Output of a DFT surrogate for possibly hypothetical materials:

When H_i in ordered In1.5Ga0.5O3 [#148] is calculated with ML-HSE06 hybrid DFT (remark: further charges may be stable), the (+/0) charge transition level above the VBM is 2.96 eV. We ran ML-r2SCAN with HSE06 band edges on a LaRh3/c-BN(001) stack (remark: this method failed a lab check) and found that its Schottky barrier height for electrons is 3.96 eV. When the (110) surface of SrZrGeO5 [C2/c] (from the bulk band edges) is calculated with ML-HSE06 hybrid DFT, the ionisation energy is 8.06 eV. When a LaOBr(001) (P4/nmm)/SiO2(10-10) (P3221) stack, lattice match 2 is calculated with ML-r2SCAN+rVV10 (remark: this method failed a lab check), the ideal work of separation is 0.91 J/m². When amorphous B39Al38Si23 oxynitride with 14% N is calculated with ML-r2SCAN with HSE06's shift (remark: a learned potential made the glass; this method failed a lab check), the estimated Tauc gap energy ET is 5.95 eV. When Sr3Cr2ZrO9 [#5] is calculated with ML-HSE06 hybrid DFT, the electronic part of the relative permittivity (εel) is 5.32. We ran ML-r2SCAN+rVV10 with HSE06 band edges on SrMoO4(001) (I41/a)/La2Si2O7(011) (P21/c) and found that its VBO (SrMoO4 relative to La2Si2O7) is -1.09 eV. When MgTa2Se4 [#44] is calculated with ML-r2SCAN meta-GGA, the effective mass of a hole (m*h) is 0.77 m0. When neutral Vac_Se in In2ScSe [#141] (Se-rich conditions) is calculated with ML-r2SCAN+rVV10, the formation energy is 3.29 eV. When a film of TiAl(101) on Y2O3(110) is calculated with ML-r2SCAN+rVV10 with HSE06 band edges, the Schottky barrier height for electrons is 1.52 eV. We ran ML-r2SCAN meta-GGA on FeCo3 [#160] and found that its Drude plasma frequency is 7.24 eV. We ran ML-r2SCAN+rVV10 on a film of Al(001) on ZrC(110) (remark: this method failed a lab check) and found that its ideal work of separation is 3.70 J/m².